Fe4BaSe7 (P63/m, hexagonal), (10-10) surface | ML-r²SCAN+U | energy of occupied surface states above the valence band maximum: 0.169 eV
Li2SrCl4 (Imma) | ML-r²SCAN+U shifted to the HSE06 gap | Δn at 589 nm: 0.0198
MgCs2SiO4 (Cmc21, orthorhombic) | ML-r²SCAN+U | net magnetization: 0.000 μ_B/atom
Sn4AlAg3Ca2 (P-4m2, tetragonal) | ML-r2SCAN | crystal binding energy relative to isolated atoms: 3.25 eV atom⁻¹